Values estimated by a neural network for possibly hypothetical materials (not calculations):

With ML-r2SCAN+rVV10 with HSE06 band edges, we obtain for an Ir(110) (Fm$\bar{3}$m)/MgSe(100) (Fm$\bar{3}$m) stack (remark: this method failed a lab check) an n-type Schottky barrier of 0.67 eV.
With ML-r2SCAN+rVV10 with HSE06 band edges, we obtain for a TiN(100) (Fm$\bar{3}$m)/Al$_{4}$CO$_{4}$(110) (Cmc2$_{1}$) stack (remark: this method failed a lab check) an n-type Schottky barrier of 1.91 eV.